Estimates for ideal, clean interfaces

Pb(100)/TiP2S6(110) / estimated r2SCAN+rVV10 (remark: this method failed a lab check: work of separation) / W_sep: 0.39 J m-2
ZrB2(11-20)/PdSi(101) / estimated r2SCAN+rVV10 / W_sep: 3.24 J m-2
CrSb(0001)/SiO2(001) (I-42d) / estimated r2SCAN+rVV10 (remark: this method failed a lab check: work of separation) / W_sep: 1.92 J m-2
CdF2(111)/NiCl2(0001) / estimated r2SCAN+rVV10 / W_sep: 0.26 J m-2